{"formula": "HfCo₂Mg", "sg": "P4/mmm", "xc": "ML-r2SCAN meta-GGA", "reflectance at 650 nm [%]": 53.5}
{"formula": "Zr₃TiNb₃N₈", "sg": "R3̄m", "xc": "ML-r2SCAN meta-GGA", "reflectance at 650 nm [%]": 74.8}
{"formula": "Ca6Zn3Sn2PdAu7", "sg": "Cmcm", "xc": "ML-r2SCAN meta-GGA", "reflectance at 650 nm [%]": 61.4}
{"formula": "PdNi₈Co₂", "sg": "Immm", "xc": "ML-r2SCAN meta-GGA", "reflectance at 650 nm [%]": 69.3}